| Compound | Method | Remark | Conduction band offset ΔE_c (positive if lower in MgTe) [eV] |
|---|---|---|---|
| junction between MgTe and Cd₀.₅₆₂₅Hg₀.₄₃₇₅Te on a (001) CdTe substrate | ML-HSE06+SOC | this method failed a lab check | -1.52 |